Surrogate-model predictions

compound & symmetry & system & functional & remark & result \\
\hline
monoclinic ZrO2 & P21/c & Al_Zr-Fe_Zr complex & estimated HSE06 & - & binding energy for Al_Zr(0) + Fe_Zr(+1) → Al_Zr–Fe_Zr(+1) 0.57 eV \\
β-Ga2O3 & C2/m & nearest-neighbour configuration of the Fe interstitial and Fe occupying one Ga site & surrogate HSE06 & shallow levels aren't counted & transition level above valence band (+2/+1) 1.91 eV \\
4H-SiC & - & Co on interstitial sites, q = +1 & surrogate r2SCAN & - & rate-limiting migration barrier 2.21 eV \\
α-quartz SiO2 & - & C-on-O substitution with a single N interstitial as its nearest neighbour & estimated HSE06 & - & binding energy for C_O(0) + N_i(+1) → C_O–N_i(+1) 4.45 eV \\